These calculated values have been blurred a little, so none is exact

1. wurtzite GaN, Mg<sub>Ga</sub>–Fe<sub>Ga</sub> complex: approximate HSE06 acceptor ionization energy (0/-1) 0.35 eV
2. rock-salt ZrN (space group Fm-3m, #225), diffusion of the Ag<sub>Zr</sub>-V<sub>Zr</sub> complex: approximate r2SCAN 3D migration energy barrier E<sub>m</sub> 3.5 eV
3. zinc-blende GaAs (space group F-43m), As on Ga's site next to a vacancy of Ga: approximate HSE06 (remark: As_Ga–v_Ga(+1) can rearrange into a lower defect; As_Ga–v_Ga can rearrange into a lower defect; v_Ga can rearrange into a lower defect) complex binding energy for As<sub>Ga</sub><sup>+2</sup> + V<sub>Ga</sub><sup>-1</sup> → (As<sub>Ga</sub>-V<sub>Ga</sub>)<sup>+1</sup> (energy released on pairing) 0.69 eV
4. β-Si<sub>3</sub>N<sub>4</sub> (space group P6<sub>3</sub>/m, #176), diffusion of interstitial C, -2 charge state: approximate r2SCAN migration energy along [0 0 1] 1.68 eV
5. zircon-type HfSiO<sub>4</sub>, Al<sub>Si</sub> center: approximate HSE06 acceptor ionization energy (0/-1) 0.56 eV
6. 4H-SiC, F<sub>i</sub>–Al<sub>Si</sub> complex: approximate HSE06 complex binding energy for Al<sub>Si</sub><sup>-1</sup> + F<sub>i</sub><sup>-1</sup> → (Al<sub>Si</sub>-F<sub>i</sub>)<sup>-2</sup> (energy released on pairing) -0.12 eV
7. rutile GeO<sub>2</sub> (space group P4<sub>2</sub>/mnm, #136), diffusion of interstitial P, +3 charge state: approximate HSE06 3D migration energy barrier E<sub>m</sub> 3.37 eV
8. GaSb (space group F-43m), Ar migration by the interstitial mechanism, zinc-blende, charge 0: approximate HSE06 3D migration energy barrier E<sub>m</sub> 1.3 eV